Calculated results with some random noise added

compound  symmetry  system  theory  result
alpha-Al2O3  R-3c  silicon substituting for aluminum paired with a Zn_Al substitution  approximate HSE06  transition level above valence band (+1/0) 0.22 eV
monoclinic HfO2  -  1NN complex of interstitial O with Sn at a site normally held by Hf  approximate HSE06  +1/0 level, VBM-referenced 0.84 eV